Values estimated by a neural network for materials that may not exist (not first-principles results):

Task: estimate the ML-r2SCAN result for Ni3IrSn2 (Pmc2_1, no. 26).
Answer: imaginary part of the dielectric constant due to interband transitions at 1.25 eV 34.6

Q: What does ML-r2SCAN give for WCGa6 (P4/mmm, no. 123)?
A: The imaginary part of the dielectric constant due to interband transitions at 1.25 eV is 16.4.

Q: What does ML-r2SCAN give for Mg3NiRh2Ga3 (P-62m)?
A: The imaginary part of the dielectric constant due to interband transitions at 1.25 eV is 28.9.

Q: What does ML-r2SCAN give for Ca8Cu3In4P5 (Immm, no. 71)?
A: The imaginary part of the dielectric constant due to interband transitions at 1.25 eV is 7.4.

Task: estimate the ML-r2SCAN result for HfZr20Mn2Ge14 (I4_1/a, no. 88).
Answer: imaginary part of the dielectric constant due to interband transitions at 1.25 eV 27.6

Q: What does ML-r2SCAN give for Sc4HfGa5 (P4/mmm, no. 123)?
A: The imaginary part of the dielectric constant due to interband transitions at 1.25 eV is 21.8.

Task: estimate the ML-r2SCAN result for NpMn9Si2B7 (P-3m1, no. 164).
Answer: imaginary part of the dielectric constant due to interband transitions at 1.25 eV 32.4

Q: What does ML-r2SCAN give for Hf5TaC6 (C2/m, no. 12)?
A: The imaginary part of the dielectric constant due to interband transitions at 1.25 eV is 6.9.